Rough figures, taken from calculations and perturbed at random.

For the vacancy–Mg complex (VIn–MgZn) in InGaZnO4 (P2/m, monoclinic, chemically ordered alloy) (remark: Mg_Zn–v_In(-2) can rearrange into a lower defect; Mg_Zn–v_In(-3) can rearrange into a lower defect; Mg_Zn–v_In can rearrange into a lower defect), the (2-/3-) level's depth below the conduction band minimum expected from approximate DFT-HSE06 is about 1.32 eV.
Method: approximate DFT-HSE06; property: (0/-) level's depth below the conduction band minimum; structure: Al substituting for Y (AlY) in bixbyite Y2O3; value: 0.5 eV.
For the (2+/+) level's depth below the conduction band minimum of the Si–Al complex (Si_i–Al_Si) in diamond cubic Si (Fd-3m, cubic) (remark: Al_Si–Si_i(+2) has rearranged away from the named sites; Al_Si–Si_i(+1) has rearranged away from the named sites), approximate DFT-HSE06 yields about 0.63 eV.
The approximate DFT-HSE06 functional places the (0/-) level's depth below the conduction band minimum for the Zr–Zn complex (ZrAl–ZnAl) in wurtzite AlN at 0.33 eV.
For Be on Ga's site next to a vacancy of O in β-Ga2O3 (C2/m), the (+/-) level's depth below the conduction band minimum expected from approximate DFT-HSE06 is 0.74 eV.
Approximate DFT-HSE06 | the vacancy–Si complex (VAl–SiAl) in wurtzite AlN | (-/2-) level's depth below the conduction band minimum | about 3.16 eV
Using approximate DFT-HSE06, we find that the (0/-) level's depth below the conduction band minimum for the O–vacancy complex (O_i–V_Ge) in diamond-cubic Ge (Fd-3m, cubic) is about 0.21 eV.
Going by approximate DFT-HSE06, the (-/2-) level's depth below the conduction band minimum for the vacancy–O complex (VAl–ON) in wurtzite AlN should be about 3.10 eV.
Using approximate DFT-HSE06, we find that the (2+/+) level's depth below the conduction band minimum for the vacancy–In complex (VO–InHf) in baddeleyite-type HfO2 is 5.8 eV.
For the Sn–N complex (SnGa–NO) in monoclinic Ga2O3, we find the approximate DFT-HSE06 (2+/+) level's depth below the conduction band minimum to be 2.9 eV.
The value we adopt for the approximate DFT-HSE06 (2+/+) level's depth below the conduction band minimum of the vacancy–La complex (VO–LaZr) in zircon (ZrSiO4) is about 6.27 eV.
The short answer is that the approximate DFT-HSE06 (-/2-) level's depth below the conduction band minimum for the vacancy–P complex (VCd–PTe) in zinc-blende CdTe (F-43m, cubic) (remark: the host may rearrange around P_Te–v_Cd(-1); P_Te–v_Cd can rearrange into a lower defect) is about 0.74 eV.
The approximate DFT-HSE06 data give the (+/-) level's depth below the conduction band minimum for the vacancy–F complex (VO–FO) in hafnon (HfSiO4) as about 1.35 eV.
Method: approximate DFT-HSE06; property: (0/-) level's depth below the conduction band minimum; structure: the Pt–Ga complex (PtSi–GaSi) in diamond cubic Si; value: -0.09 eV.
